trigonal Ni$_{4}$CuAlSc$_{3}$Ba (P-3m1); ML-DFT (r2SCAN); Debye sound velocity v$_{D}$ 2.35 km s⁻¹
tetragonal Ga$_{5}$Sc$_{4}$Y (P4/mmm); ML-DFT (r2SCAN); Debye sound velocity v$_{D}$ 2.86 km s⁻¹
CsCr3O8 (Pnma); ML-r²SCAN+U; Debye sound velocity v$_{D}$ 2.56 km s⁻¹
CaIn2Ga2 (I4/mmm); ML-DFT (r2SCAN); Debye sound velocity v$_{D}$ 1.76 km s⁻¹